K2 Na2 O24 Te5 Ti1 V2 [Cc] by ML-r²SCAN → CBM effective mass 1.6 mₑ
Ba8TeOs3N4O12 [R3m] by ML-r²SCAN → ΔHf -1.9 eV per atom
Cu2 In1 S3(31-1) surface [Cc] by an ML model of the study of adsorption in HSE06+D4 (starting from r2SCAN's structures) → energy change on hydrogen adsorption using the HSE06 hybrid functional with Grimme's D4 dispersion -0.8 eV
Cs1 S4 Sc2 Y1(10-14) surface [R-3m] by ML-r²SCAN → work function φ 2.2 eV